The following values are all machine-learning estimates of the named functional's results, rather than calculations or measurements. Some random noise has been added.

Our surrogate r2SCAN+rVV10 estimate of the relaxed film-substrate work of separation for an interface holding 1.2e15 atoms/cm² of C between Bi (0001) and Pd$_{2}$Si (0001) (remark: this method has passed no lab check, and failed one on pairs that react) is about 0.46 J/m².
For the work of separation (relaxed, with the impurity staying on whichever surface gives the lower energy) for WSi$_{2}$ (001) coated with In (101), with H at 1/3 monolayer coverage at the boundary (remark: this method has passed no lab check, and failed one on pairs that react), the surrogate r2SCAN+rVV10 value is 1.8 J/m².
Within surrogate r2SCAN+rVV10, the work of separation (relaxed separated slabs minus the joined interface, per unit area, with the impurity on its preferred side) for the CuZn (110)-on-TaSi$_{2}$ (11-21) interface carrying Zr at 0.80 monolayer coverage (remark: this method has passed no lab check, and failed one on pairs that react) comes to 3.1 J/m².
The relaxed work of separation (cost per unit area of detaching the film, with the impurity on the more favourable face) for the Cu (111)/MoSi-terminated Mo$_{3}$Si (001) interface after the addition of a sheet density of 1.1e15 H atoms per cm² (remark: this method has passed no lab check, and failed one on pairs that react), according to surrogate r2SCAN+rVV10, is 2.0 J/m².
For LiNbO$_{3}$ (11-20) coated with Au (111), with Cl at a coverage of 1/3 ML at the boundary (remark: this method failed a lab check: a work of adhesion's change between two substrates), the surrogate r2SCAN+rVV10 relaxed work of separation (cost per unit area of detaching the film, with the impurity on the more favourable face) is about 0.65 J/m².
For an interface holding Ti at a dose of 8.3e14 cm^-2 between Ni (111) and Pt-terminated PtCoO$_{2}$ (0001) (remark: this method has passed no lab check, and failed one on pairs that react), the relaxed work of separation (impurity left on the energetically preferred surface) at the surrogate r2SCAN+rVV10 level of theory is about 4.0 J/m².
In the case of Sn (100) on B-terminated ZrB$_{2}$ (0001) with F at an areal density of 8.0 nm^-2 between them (remark: this method has passed no lab check, and failed one on pairs that react), the relaxed interfacial work of separation from surrogate r2SCAN+rVV10 is 1.72 J/m².
If surrogate DFT (r2SCAN) is used for Ag (111) on Ta-terminated TaB$_{2}$ (0001) with 6.9 atoms of B per square nanometre trapped beneath the film (remark: not checked against measurements), the resulting film-substrate work of separation (including relaxation, with the impurity remaining on the surface where it is more stable) is 2.70 J/m².
We consider an interface holding 5.2 B atoms per square nanometre between Rh (111) and PtCoO$_{2}$ (11-20) (remark: this method has passed no lab check, and failed one on pairs that react), for which the surrogate r2SCAN+rVV10 relaxed separation energy per unit area is 3.4 J/m².
For the interface between Rh (001) and ZnAl$_{2}$O$_{4}$ (001) containing 4.6e14 H atoms per square centimetre (remark: not checked against measurements), surrogate DFT (r2SCAN) gives the separation energy per unit area (after relaxation, impurity kept on the side that minimizes the energy) as 0.6 J/m².
Here the work of separation (relaxed separated slabs minus the joined interface, per unit area, with the impurity on its preferred side) for the interface between Pb (001) and TaSi$_{2}$ (11-21) containing 1/3 ML of O (remark: not checked against measurements) is given by surrogate DFT (r2SCAN) as 0.7 J/m².
In the surrogate DFT (r2SCAN) description of a layer of Mg (0001) on a substrate of TiB (101) with a sheet density of 9.5e14 F atoms per cm² sandwiched between them (remark: not checked against measurements), the work of separation is about 2.2 J/m².
For reference, the surrogate r2SCAN+rVV10 relaxed work of separation for the Pt (111)-on-LiCl (110) interface carrying N at 0.73 monolayer coverage (remark: this method failed a lab check: a work of adhesion's change between two substrates) is about 0.5 J/m².
